Cu alloyed with Be (T = 850 K) | ML-r2SCAN | free energy of solute segregation to grain boundaries -0.40 eV
Ti alloyed with Re (T = 400 K) | ML-r2SCAN | free energy of solute segregation to grain boundaries -0.43 eV
Au alloyed with Na (T = 800 K) | ML-r2SCAN | free energy of solute segregation to grain boundaries -0.22 eV
Ag alloyed with Mg (T = 900 K) | ML-r2SCAN | free energy of solute segregation to grain boundaries -0.13 eV